Approximate values from a learned model for real and hypothetical materials:

Calculations on paired K-on-Ac and Ac-on-K antisites in NpAcK2Te4 in P2/m (charge: 0) with ML-r2SCAN meta-GGA yield a formation energy of a pair of neighbouring anti-site defects of 0.46 eV.

With ML-r2SCAN+rVV10 with HSE06 band edges, we obtain for GaP(110) contacted by Au(100) (remark: this method failed a lab check) an n-type SBH of 1.36 eV.